Predictions of a model fitted to DFT (not calculations):

When Si2GeMo2I4O21 (space group P1) is calculated with ML-r²SCAN and r²SCAN+rVV10, the static dielectric constant is 12.3.
When oxygen vacancy (V$_\text{O}$) diffusion in C$_6$H$_8$N$_2$O$_3$S (space group P2$_1$/c) (ion charge: -2, path: the easiest) is calculated with ML-HSE06 on a learned potential's paths, the migration barrier is 0.98 eV.
We ran ML-r²SCAN+rVV10 on the Rh(001)/PbWO$_4$(101) interface (remark: this method failed a lab check) and found that its work of separation is 1.00 J/m².
We ran ML-r²SCAN+rVV10 with HSE06 band edges on Pm-3m TmIn3(110) on F-43m SiC(110), fit 2 (remark: this method failed a lab check; 4f levels left out) and found that its electron barrier is 0.63 eV.
When MgTeF$_6$ (space group P1) is calculated with ML-r²SCAN, the mean electron effective mass is 1.76 electron masses.
We ran ML-r²SCAN on the Sn–Te antisite pair in SnRaTeO$_6$ (space group P312) (charge: 0) and found that its energy to exchange two nearby atoms is 1.60 eV.
When the cation-ordered rock-salt Li$_3$NbO$_4$(110)/cubic Cs$_2$PbCl$_6$(110) heterojunction is calculated with ML-r²SCAN+rVV10 with HSE06 band edges, the valence offset (film less substrate) is 0.87 eV.
We ran ML-r²SCAN+rVV10 on Fr2PdSe2 (space group Immm) and found that its mean electron effective mass is 0.94 electron masses.
We ran ML-HSE on interstitial P in Ga2PAs (space group P-4m2) (remark: further charges may be stable) and found that its transition level above valence band (+1/0) is 0.70 eV.
We ran ML-r²SCAN on Sr$_4$Te$_3$Cl$_2$ (space group P$\bar{3}$m1) and found that its shear modulus is 12.7 GPa.
When tetragonal Zn$_3$P$_2$(001) contacted by orthorhombic ScSi(010) is calculated with ML-r²SCAN+rVV10 with HSE06 band edges (remark: this method failed a lab check), the electron barrier is 0.82 eV.
When the point defect O$_\text{i}$ in ordered Ga$_{0.5}$Al$_{1.5}$O$_3$ (space group C2/c) is calculated with ML-DD-RSH-CAM (remark: further charges may be stable), the transition level above valence band (0/-1) is 4.71 eV.
When the point defect N$_\text{i}$ in BaHC$_3$S$_3$N$_3$ (space group C2/c) is calculated with ML-HSE (remark: further charges may be stable), the transition level above valence band (+1/0) is 1.29 eV.
When yttrium trialuminide (YAl$_3$) (space group P6$_3$/mmc) is calculated with ML-r²SCAN, the shear modulus is 54 GPa.
When Bi2ZnCrO6 (space group Cm) is calculated with ML-r²SCAN+U, the hole mass is 3.18 m_e.
When Ba2HoTaO6 (space group Fm-3m) is calculated with ML-HSE (remark: 4f levels left out), the predicted band gap is 5.03 eV.